Surrogate-model predictions

surrogate r2SCAN+rVV10 predicts that PmPo (100) covered by HfTe3 (001) has a work of separation W_sep of 0.9 J/m².
surrogate r2SCAN+rVV10 predicts that LaScO3 (100) covered by ScGe2 (021) (remark: this method failed a lab check: work of separation) has a work of separation W_sep of 1.12 J/m².
surrogate r2SCAN+rVV10 gives P21/m MoTe2(001) on Pmn21 Cu2ZnSiS4(010) (remark: this method failed a lab check: work of separation) a work of separation W_sep of 0.44 J/m².
surrogate r2SCAN+rVV10 predicts that SmRh (100) covered by PtAl (111) has a work of separation W_sep of 3.96 J/m².